ML estimates for known or invented materials (not first-principles results):

ML-r2SCAN meta-GGA run on a-SiO2/a-HfO2 heterostructure with a ternary oxide interlayer of 50 cation% La and 50 cation% Eu (remark: a learned potential made the glass; this method failed a lab check; the HfO2 is largely crystalline) finished: threshold voltage shift ΔVth = -0.54 V
ML-r2SCAN meta-GGA run on a-SiO2/a-HfO2 heterostructure with a ternary oxide interlayer of 50 cation% Rb and 50 cation% Ti (remark: a learned potential made the glass; this method failed a lab check; the HfO2 is largely crystalline) finished: threshold voltage shift ΔVth = -1.13 V